Approximate values from a learned model for materials that may not exist (not simulated directly).

[ML-DFT (r2SCAN)] Al₅Zn₆FeCo (Ima2): predicted bandgap energy = 0.00 eV